Properties predicted by machine learning for real and hypothetical materials:

Q: What does ML-HSE06 + SOC give for the In0.1875Al0.125Ga0.6875As/Al0.4375Ga0.5625As0.625P0.375 interface, pseudomorphic on GaAs(001) (remark: this method failed a lab check)?
A: The valence band offset ΔE_v (positive if lower in Al0.4375Ga0.5625As0.625P0.375) is 0.4 eV.

Task: estimate the ML-r2SCAN result for the (101) face of Be2Si5N8 (space group #111).
Answer: γ_surf 3.0 J m-2

Task: estimate the ML-r2SCAN result for an amorphous SiO2/HfO2 gate stack with 75% Sm–25% V oxide dipole layer (remark: a learned potential made the glass; this method failed a lab check; the HfO2 is largely crystalline).
Answer: gate threshold voltage shift -0.38 V

Task: estimate the ML-r2SCAN+rVV10 result for NbNi14Te9 (space group #146).
Answer: formation energy -0.1 eV/atom

Task: estimate the ML-r2SCAN with HSE06 band edges result for germanium-site antimony in copper cadmium germanium sulfide (space group #31) (in the growth that favours it most) (remark: further charges may be stable).
Answer: formation energy with the Fermi level at midgap 1.4 eV

Q: What does ML-r2SCAN give for Y7S (space group #63)?
A: The formation energy is -0.5 eV/atom.

Q: What does ML-r2SCAN with HSE06 band edges give for As on Sb's site in Sr2Ca2SbAsO (space group I4mm) (in the growth that favours it most) (remark: further charges may be stable)?
A: The formation energy with the Fermi level at midgap is -0.1 eV.

Q: What does ML-RPBE give for the (10-13) surface of SrRh2Si (space group P63/mmc)?
A: The OH adsorption energy using the revised PBE functional of Hammer, Hansen and Nørskov is -1.2 eV.